{"compound": "amorphous W89Ti11 oxide", "method": "ML-r2SCAN with HSE06's shift", "remark": "a learned potential made the glass; this method failed a lab check", "predicted Tauc gap [eV]": 4.0}
{"compound": "amorphous As12Se79S9", "method": "ML-r2SCAN with HSE06's shift", "remark": "a learned potential made the glass; this method failed a lab check", "predicted Tauc gap [eV]": 1.5}
{"compound": "a-Si₃₃.₅Al₁.₄O₅₇.₃N₇.₈", "method": "ML-r2SCAN with HSE06's shift", "remark": "a learned potential made the glass; this method failed a lab check", "predicted Tauc gap [eV]": 6.4}
{"compound": "amorphous zirconium tantalum lutetium oxide (Zr₀.₆₁Ta₀.₂₇Lu₀.₁₂O₂.₀₇₅)", "method": "ML-r2SCAN with HSE06's shift", "remark": "a learned potential made the glass; this method failed a lab check", "predicted Tauc gap [eV]": 4.9}
{"compound": "a-Se-In (32 at.% In, balance Se)", "method": "ML-r2SCAN with HSE06's shift", "remark": "a learned potential made the glass; this method failed a lab check", "predicted Tauc gap [eV]": 1.3}
{"compound": "amorphous aluminum niobium tellurium oxide (Al₀.₆₃Nb₀.₃Te₀.₀₇O₁.₈₃₅)", "method": "ML-r2SCAN with HSE06's shift", "remark": "a learned potential made the glass; this method failed a lab check", "predicted Tauc gap [eV]": 4.3}
{"compound": "amorphous Al44Ti41Zr15 oxide", "method": "ML-r2SCAN with HSE06's shift", "remark": "a learned potential made the glass; this method failed a lab check", "predicted Tauc gap [eV]": 4.3}
{"compound": "amorphous Si45Al33Hf22 oxide", "method": "ML-r2SCAN with HSE06's shift", "remark": "a learned potential made the glass; this method failed a lab check", "predicted Tauc gap [eV]": 6.1}
{"compound": "a-Ca₂₄.₂Si₁₉.₈O₄₀.₃N₁₅.₇", "method": "ML-r2SCAN with HSE06's shift", "remark": "a learned potential made the glass; this method failed a lab check", "predicted Tauc gap [eV]": 4.8}
{"compound": "a-(La₀.₉₃Al₀.₀₇)₂O₃", "method": "ML-r2SCAN with HSE06's shift", "remark": "a learned potential made the glass; this method failed a lab check", "predicted Tauc gap [eV]": 4.9}
{"compound": "amorphous Sb42As5In31Se22", "method": "ML-r2SCAN with HSE06's shift", "remark": "a learned potential made the glass; this method failed a lab check", "predicted Tauc gap [eV]": 0.3}
{"compound": "a-Ge-S-Se-Sb (28 at.% S, 21 at.% Se and 19 at.% Sb, balance Ge)", "method": "ML-r2SCAN with HSE06's shift", "remark": "a learned potential made the glass; this method failed a lab check", "predicted Tauc gap [eV]": 0.9}
{"compound": "amorphous aluminum zirconium hafnium oxide (Al₀.₅₂Zr₀.₃₉Hf₀.₀₉O₁.₇₄)", "method": "ML-r2SCAN with HSE06's shift", "remark": "a learned potential made the glass; this method failed a lab check", "predicted Tauc gap [eV]": 5.4}
{"compound": "a-Hf₂₆.₉Ga₉.₉Mg₄.₆O₂₉.₃N₂₉.₃", "method": "ML-r2SCAN with HSE06's shift", "remark": "a learned potential made the glass; this method failed a lab check", "predicted Tauc gap [eV]": 3.3}
{"compound": "a-Se-As-Ge (21 at.% As and 4 at.% Ge, balance Se)", "method": "ML-r2SCAN with HSE06's shift", "remark": "a learned potential made the glass; this method failed a lab check", "predicted Tauc gap [eV]": 1.6}
{"compound": "amorphous Zn67Si17W16 oxide", "method": "ML-r2SCAN with HSE06's shift", "remark": "a learned potential made the glass; this method failed a lab check", "predicted Tauc gap [eV]": 3.9}
{"compound": "amorphous titanium lanthanum hafnium oxide (Ti₀.₄₁La₀.₃₃Hf₀.₂₆O₁.₈₃₅)", "method": "ML-r2SCAN with HSE06's shift", "remark": "a learned potential made the glass; this method failed a lab check", "predicted Tauc gap [eV]": 4.5}
{"compound": "amorphous hafnium niobium germanium oxide (Hf₀.₅₇Nb₀.₃₃Ge₀.₁O₂.₁₆₅)", "method": "ML-r2SCAN with HSE06's shift", "remark": "a learned potential made the glass; this method failed a lab check", "predicted Tauc gap [eV]": 4.4}
{"compound": "a-HZO (Hf:Zr = 80:20)", "method": "ML-r2SCAN with HSE06's shift", "remark": "a learned potential made the glass; this method failed a lab check", "predicted Tauc gap [eV]": 5.3}
{"compound": "amorphous Hf64Al21Si15 oxynitride with 50% N", "method": "ML-r2SCAN with HSE06's shift", "remark": "a learned potential made the glass; this method failed a lab check", "predicted Tauc gap [eV]": 3.6}
{"compound": "a-Si-Se-Al (36 at.% Se and 27 at.% Al, balance Si)", "method": "ML-r2SCAN with HSE06's shift", "remark": "a learned potential made the glass; this method failed a lab check", "predicted Tauc gap [eV]": 1.9}
{"compound": "a-S-As-Se (32 at.% As and 18 at.% Se, balance S)", "method": "ML-r2SCAN with HSE06's shift", "remark": "a learned potential made the glass; this method failed a lab check", "predicted Tauc gap [eV]": 1.9}
{"compound": "a-Te-Ge-Se (37 at.% Ge and 5 at.% Se, balance Te)", "method": "ML-r2SCAN with HSE06's shift", "remark": "a learned potential made the glass; this method failed a lab check", "predicted Tauc gap [eV]": 0.5}
{"compound": "a-SiSbS₂", "method": "ML-r2SCAN with HSE06's shift", "remark": "a learned potential made the glass; this method failed a lab check", "predicted Tauc gap [eV]": 1.5}